These calculated values have been blurred a little, so none is exact.

Checked the approximate r2SCAN+rVV10 with HSE06 band edges n-type Schottky barrier for baddeleyite-structured ZrO2(111) covered by Pd(001) and got 2.02 eV.
Approximate r2SCAN with HSE06 band edges predicts the n-type Schottky barrier for TaRh3 deposited on GaN(10-10) (remark: this method failed its lab check) to be 0.9 eV.
In this work, the n-type Schottky barrier for I41md NbAs(001) on P-3m1 Ag2BaS2(10-11) (remark: this method failed a lab check: a barrier's change between two metals on one substrate) at the approximate r2SCAN+rVV10 with HSE06 band edges level is 0.73 eV.
For LaRu2 deposited on diamond(100) (remark: this method failed its lab check), the n-type Schottky barrier expected from approximate r2SCAN with HSE06 band edges is 3.9 eV.
Q: What is the approximate r2SCAN+rVV10 with HSE06 band edges n-type Schottky barrier for Re(0001) on ZrSiO4(101) (zircon structure)? A: 2.71 eV.
Density functional theory with approximate r2SCAN with HSE06 band edges puts the n-type Schottky barrier for Mo3Ga deposited on Ge(100) (remark: this method failed its lab check) at about 0.22 eV.
Estimated n-type Schottky barrier for hexagonal NbN(10-10)/orthorhombic Mg2PN3(100) (remark: this method failed a lab check: a barrier's change between two metals on one substrate) (approximate r2SCAN+rVV10 with HSE06 band edges): about 3.60 eV.
Entry for tetragonal NbP(001)/cubic MgSc2S4(100) (remark: this method failed a lab check: a barrier's change between two metals on one substrate): approximate r2SCAN+rVV10 with HSE06 band edges n-type Schottky barrier = 0.84 eV.
In approximate r2SCAN+rVV10 with HSE06 band edges, the n-type Schottky barrier associated with orthorhombic Cu2SnTe3(010)/SiC(110) [F-43m] (remark: this method failed a lab check: a barrier's change between two metals on one substrate) is about -0.02 eV.
Applied to Tb deposited on CdS(0001) (remark: this method failed a lab check: a barrier's change between two contacts on one III–V crystal; this method failed a lab check: a barrier's change between two nitrides or other such compounds on Si or Ge; 4f levels left out), approximate r2SCAN with HSE06 band edges gives the n-type Schottky barrier as about -0.3 eV.
The value we adopt for the approximate r2SCAN+rVV10 with HSE06 band edges n-type Schottky barrier of cubic Al(100)/monoclinic Ag2ZnSiO4(010) (remark: this method failed a lab check: a barrier's change between two metals on one substrate) is about 0.0 eV.
